Values estimated by a neural network for known or invented materials (not simulated directly):

When the MgWO4(010)–Pd(001) interface is calculated with ML-r²SCAN+rVV10 with HSE06 band edges, the n-SBH is 1.27 eV. When the Hf-terminated SrHfO3(101)–W(110) interface is calculated with ML-r²SCAN+rVV10 with HSE06 band edges, the n-SBH is 2.19 eV. When the ZrSiO4(101)–Pd(111) interface is calculated with ML-r²SCAN+rVV10 with HSE06 band edges, the n-SBH is 3.82 eV. When the MgO(001)–NiAl(110) interface is calculated with ML-r²SCAN+rVV10 with HSE06 band edges, the n-SBH is 3.59 eV.